Estimates, from a fitted model

# ML-estimated energy gap [electron volts]; ML-estimated enthalpy of formation [eV atom⁻¹]; ML-estimated bulk modulus [GPa]
Al2.75Ga0.25SbAs2, 1.7, -0.46, 68
Dy4ZrTe4O4, 0.8, -2.74, 59
Zn1.04Cu2.03Si0.31Ge0.6534Sb0.0066Se4, 1.5, -0.46, 69
InSbSe9Tb4, 1.5, -1.54, 60
Sr3SbP3O12, 4.5, -2.86, 67
EuBi2S4, 1.0, -0.96, 44.8
Sr2GeS4, 3.1, -1.64, 39.0
Ga4GeSe7, 2.5, -0.69, 37.0
K2Ce(AsO4)2, 2.7, -2.28, 46.3
CrCsClO3, 2.4, -1.87, 13.8
ZnCsB3H12, 6.7, -0.20, 11.0
Cu2CsO3, 1.4, -1.02, 40.9
Li4Ce4K2S9 (space group #12), 2.2, -2.02, 44.9
Rb0.7Cs0.3F, 9.9, -2.88, 27.4
Al1.9Ag0.1Se2.9, 3.0, -1.10, 42.2
Ca3Ga0.99Al0.01As3, 1.1, -1.10, 51
Zr0.2Ta1.8N3.03O0.12, 1.7, -1.25, 287
Cs6CSnBr3N, 2.0, -1.05, 11.9
EuCsSe4Si, 1.5, -1.38, 22.8
Ge0.13Pb0.87Se, 0.24, -0.46, 49.3
TiLi9Ba4Sb9S24, 1.7, -1.09, 31.7
Ba3FeS4Cl0.4I0.6, 1.7, -1.94, 38.8
K2ReCl9, 1.9, -1.24, 12.3
Al0.34Ga1.52In0.14Cl0.45O2.55 (space group #12), 4.3, -2.30, 114
Nb2BaB2O9, 3.5, -2.93, 75
CoBaSeO, 1.3, -1.75, 56
Rb2AgBiI2Cl4, 2.4, -1.28, 23.3
SiAg8Se6, 1.1, -0.23, 48.0
GaGd5SO12, 5.5, -3.24, 133
K2PrO3, 3.6, -2.50, 55
Pt0.13Cu0.87O, 1.3, -0.76, 129
AgIn0.9Ga0.1S2, 2.0, -0.54, 54